Estimated by a model fitted to DFT

crystal; symmetry; system; theory; remark; result
rutile tin dioxide; -; substitutional Mg on the Sn site complexed with substitutional Si on the Sn site; ML-hybrid DFT (HSE06); shallow levels aren't counted; acceptor ionization energy (0/-1) 1.15 eV
tetragonal tin monoxide; P4/nmm; diffusion of interstitial Cu, tetragonal, doubly positive; ML-estimated DFT (r2SCAN); -; migration barrier 0.67 eV
orthorhombic hafnium oxide; Pca2_1; substitutional Sn on the Hf site complexed with N in an interstitial position; ML-predicted hybrid DFT (HSE06); -; pairing energy (Sn_Hf (q = 0) + N_i (q = +3) ⇌ (Sn_Hf–N_i) (q = +3), isolated defects minus complex) 0.57 eV
tetragonal zirconia; P4_2/nmc; diffusion of interstitial Co, tetragonal, triply positive; estimated hybrid DFT (HSE06); -; migration barrier 2.59 eV
zinc-blende gallium phosphide; -; substitutional N on the P site complexed with K in an interstitial position; ML-estimated hybrid DFT (HSE06); -; pairing energy (neutral defects, isolated defects minus complex) 0.03 eV
β-Si3N4; P63/m; Br on N's site next to Se on N's site; estimated hybrid DFT (HSE06); shallow levels aren't counted; trap depth Ec − Et (+1/-1) 1.35 eV
wurtzite BeO; P63mc; C on O's site next to Nb on Be's site; estimated hybrid DFT (HSE06); -; pairing energy (C_O (q = +2) + Nb_Be (q = +3) ⇌ (C_O–Nb_Be) (q = +5), isolated defects minus complex) -1.86 eV
cubic zinc selenide; F-43m; diffusion of interstitial S, zinc-blende, doubly positive; ML-DFT (r2SCAN); -; migration barrier 0.84 eV
α-quartz SiO2; P3221; Cu on Si's site next to Lu on Si's site; ML-hybrid DFT (HSE06); -; pairing energy (p-type limit, EF = Ev, isolated defects minus complex) 1.53 eV
beta-gallium oxide; -; substitutional Be on the Ga site complexed with Be in an interstitial position; ML-predicted hybrid DFT (HSE06); -; pairing energy (EF = Ev + Eg/2, isolated defects minus complex) 1.77 eV
trigonal germanium dioxide; P3_121; diffusion of interstitial vanadium, α-quartz, net charge +5; surrogate DFT (r2SCAN); -; migration barrier 1.25 eV
ZrSiO4; I41/amd; In on Si's site next to Sr on Si's site; surrogate hybrid DFT (HSE06); -; pairing energy (In_Si (q = -1) + Sr_Si (q = -1) ⇌ (In_Si–Sr_Si) (q = -2), isolated defects minus complex) -0.14 eV